- In<sub>2</sub>Te<sub>2</sub>S [C2/m]: ML-r2SCAN+rVV10 K 17 GPa
- In23MoAs7Te24Se [Cm]: ML-r2SCAN+rVV10 magnetic energy difference ΔE = E<sub>other</sub> − E<sub>FM</sub> (lowest-energy other order) -2 meV per magnetic atom
- Ga<sub>4</sub>Sn<sub>7</sub>Ag [P-3m1]: ML-DFT-r2SCAN maximum ρλ over the transport axes 25.2 ×10⁻¹⁶ Ω m²
- AcRhC2 [P41], at 300 K: ML-DFT-r2SCAN constant-volume volumetric heat capacity ρc_v 1.96 MJ/(m³ K)
- BiLaSr [I4/mmm]: ML-r2SCAN+rVV10 cohesive energy per atom with spin-orbit coupling (SOC) 3.65 eV per atom
- VNiCa [P2<sub>1</sub>3]: ML-DFT-r2SCAN cohesive energy per atom 3.82 eV per atom
- Cu<sub>2</sub>CaF<sub>6</sub> [P6<sub>3</sub>cm]: ML-r2SCAN+rVV10 shifted to the HSE06 gap estimated E<sub>onset</sub> − E<sub>g</sub> 0.035 eV
- Ba<sub>2</sub>BS<sub>6</sub> [P2<sub>1</sub>/c]: ML-r2SCAN with spin–orbit coupling r²SCAN energy gap with spin-orbit interaction 2.47 eV
- ErAuZnIr [Pmmm]: ML-DFT-r2SCAN reflectivity at the dip 46.8 %
- Bi3ThGe5BO18 [P1], neutral Th vacancy, Th-rich: ML-DFT-r2SCAN energy of formation with atoms fixed at their unrelaxed positions 18.5 eV
- Gd<sub>3</sub>AsO<sub>7</sub> [Cmcm]: ML-DFT-r2SCAN estimated derivative of the smallest direct gap with respect to ln V -5.64 eV
- InPtSi<sub>2</sub> [P2/m]: ML-DFT-r2SCAN hyperbolic bandwidth 0.000 eV